Formula & Space group & Theory & Result \\
\hline
MnMoOF$_7$ & Cmc2$_1$, #36 & ML-r2SCAN+U and HSE06 & largest clamped film e31f 0.218 C/m² \\
MnVCoSO8 & P-1 & ML-r2SCAN+U & distance to the next valence band of its spin 0.065 eV \\